{"formula": "Fe2Co", "sg": "Cmmm", "xc": "ML-r2SCAN, from the Fermi surface", "average plasma frequency [eV]": 6.33}
{"formula": "Ba5Pt2Ge", "sg": "I4/mcm", "xc": "ML-DFT (r2SCAN)", "ωp [eV]": 1.69}
{"formula": "cubic Ni2PdSe4", "sg": "Fd-3m, No. 227", "xc": "ML-DFT (r2SCAN)", "ωp [eV]": 3.17}
{"formula": "tetragonal Cu2PSe", "sg": "P4/mmm, No. 123", "xc": "ML-DFT (r2SCAN)", "ωp [eV]": 5.41}
{"formula": "hexagonal Hf9Mo4Fe", "sg": "P63/mmc, No. 194", "xc": "ML-DFT (r2SCAN)", "ωp [eV]": 1.94}
{"formula": "tetragonal Y2NiIr3P4", "sg": "P-4m2, No. 115", "xc": "ML-DFT (r2SCAN)", "ωp [eV]": 3.70}
{"formula": "monoclinic Sr3In3Pd2Pt12Au6", "sg": "P21/m, No. 11", "xc": "ML-DFT (r2SCAN)", "ωp [eV]": 3.13}
{"formula": "tetragonal Zr2NbRh5Si2", "sg": "P4/mbm, No. 127", "xc": "ML-DFT (r2SCAN)", "ωp [eV]": 3.67}
{"formula": "monoclinic Sc2PdSn7", "sg": "P2/m, No. 10", "xc": "ML-r2SCAN, from the Fermi surface", "average plasma frequency [eV]": 4.12}
{"formula": "hexagonal Ca5Bi3", "sg": "P63/mcm, No. 193", "xc": "ML-DFT (r2SCAN)", "ωp [eV]": 0.70}
{"formula": "orthorhombic Ta10Ti2Mn6PtW3", "sg": "Amm2, No. 38", "xc": "ML-DFT (r2SCAN)", "ωp [eV]": 2.71}
{"formula": "trigonal Sc6AlCoNi8Ir8", "sg": "P3m1, No. 156", "xc": "ML-DFT (r2SCAN)", "ωp [eV]": 2.68}
{"formula": "orthorhombic Sr4AlN", "sg": "Cmcm, No. 63", "xc": "ML-r2SCAN+rVV10", "ωp [eV]": 1.75}
{"formula": "Mg3Ga4Ag2Rh9", "sg": "P4/mmm", "xc": "ML-DFT (r2SCAN)", "ωp [eV]": 5.27}
{"formula": "ZnBi3", "sg": "R-3m", "xc": "ML-r2SCAN+rVV10", "ωp [eV]": 6.68}
{"formula": "La2RuInC", "sg": "P4/mmm", "xc": "ML-DFT (r2SCAN)", "ωp [eV]": 4.33}
{"formula": "tetragonal Mn5P2Ga", "sg": "I4/mcm, No. 140", "xc": "ML-DFT (r2SCAN)", "ωp [eV]": 2.63}
{"formula": "tetragonal Co3Cu5Be2", "sg": "P4/mmm, No. 123", "xc": "ML-DFT (r2SCAN)", "ωp [eV]": 5.13}
{"formula": "orthorhombic CuSi3P4", "sg": "Fmm2, No. 42", "xc": "ML-DFT (r2SCAN)", "ωp [eV]": 3.54}
{"formula": "orthorhombic Mg3MnGa2Co9Ni5", "sg": "Pmma, No. 51", "xc": "ML-DFT (r2SCAN)", "ωp [eV]": 4.14}
{"formula": "cubic LaSn7", "sg": "Fm-3m, No. 225", "xc": "ML-DFT (r2SCAN)", "ωp [eV]": 6.46}
{"formula": "tetragonal TbTiAs", "sg": "P4/nmm, No. 129", "xc": "ML-DFT (r2SCAN)", "ωp [eV]": 3.03}
{"formula": "tetragonal Ti2Ga5Ni2Rh4", "sg": "P4/mmm, No. 123", "xc": "ML-DFT (r2SCAN)", "ωp [eV]": 3.24}
{"formula": "tetragonal Sc10Ti5Ga7Rh4", "sg": "P-4m2, No. 115", "xc": "ML-DFT (r2SCAN)", "ωp [eV]": 1.49}
{"formula": "monoclinic Nb2InAg5BS8", "sg": "P21, No. 4", "xc": "ML-DFT (r2SCAN)", "ωp [eV]": 1.37}
{"formula": "VWCoNiB2", "sg": "Pmn21", "xc": "ML-DFT (r2SCAN)", "ωp [eV]": 2.12}
{"formula": "tetragonal Hf5YGa4", "sg": "P4/mmm, No. 123", "xc": "ML-DFT (r2SCAN)", "ωp [eV]": 3.51}
{"formula": "monoclinic Zr2Ta2Nb2Cr5Mo2", "sg": "C2/m, No. 12", "xc": "ML-DFT (r2SCAN)", "ωp [eV]": 2.86}
{"formula": "orthorhombic LaPtIn2", "sg": "Cmcm, No. 63", "xc": "ML-DFT (r2SCAN)", "ωp [eV]": 3.53}
{"formula": "monoclinic Sc3Rh2Si4", "sg": "C2/m, No. 12", "xc": "ML-DFT (r2SCAN)", "ωp [eV]": 2.93}
{"formula": "orthorhombic Co2Be", "sg": "Cmcm, No. 63", "xc": "ML-DFT (r2SCAN)", "ωp [eV]": 5.98}
{"formula": "orthorhombic Ca3Al2Sn2", "sg": "Immm, No. 71", "xc": "ML-DFT (r2SCAN)", "ωp [eV]": 2.59}